At the ML-r2SCAN with HSE06 band edges level, Pt3Sn on 4H-SiC(000-1) (remark: this method failed a lab check) shows a φBn of 0.96 eV.
At the ML-r2SCAN with HSE06 band edges level, a CoSb contact to diamond(100) (remark: this method failed a lab check) shows a φBn of 4.33 eV.